According to ML-r²SCAN, Bi2In4Ti3SbH2O24 (P4/n, No. 85) has a bulk modulus K of 134 GPa.

According to an ML model of a dielectric-dependent hybrid+SOC, the junction between β-Al1.5In0.25Ga0.25O3 and β-Lu2O3, (−201) orientation, at the in-plane lattice constant of β-Bi2O3 (remark: this method failed a lab check) has a CBM of the second layer relative to the first layer of 1.08 eV.

According to ML-r2SCAN+rVV10, the Ni3P(110)/Ir4Si5(001) interface (remark: this method failed a lab check) has a work per unit area to separate the interface into two free surfaces of 2.95 J m-2.

According to ML-r²SCAN, SiO2/HfO2 (amorphous, oxide dipole layer with Ba/Po = 75/25) (remark: a learned potential made the glass; this method failed a lab check; the HfO2 is largely crystalline) has a change in threshold voltage of -1.342 V.

According to ML-r2SCAN+rVV10 with HSE06 band edges, InSe(0001) (P6_3/mmc) covered by trigonal SiO2(10-11) has a VBM of the film relative to the substrate of -3.56 eV.

According to ML-r²SCAN, BeZn3Te4 (I-42m, No. 121) has an ε(0) of 10.0.

At the ML-r²SCAN level, Sc2SeO6 (P42/mnm) shows an electron band mass of 0.76 m0.

According to ML-r²SCAN, Au5PtNi4Cu5Co (Cmc2_1, No. 36) has a predicted bandgap of 0.00 eV.

At the ML-r²SCAN level, the (012) surface plane of SnCuTe (Pmma, No. 51) shows an energy of chlorine adsorption with the regularized-restored SCAN (r²SCAN) functional of -0.69 eV.

At the ML-PBEsol+SOC level, HfRu4C5 (I4/mmm) shows an electrical resistivity at 300 K of 28.7 μΩ cm.

According to ML-r2SCAN+U, Fe3SrCsO6 (P2_1, No. 4) has an effective mass of a hole (m*h) of 11.0 m0.

At the ML-r2SCAN+rVV10 with HSE06 band edges level, BeS(111)B covered by CaIn2P2(0001) shows a VBM of the film relative to the substrate of 2.32 eV.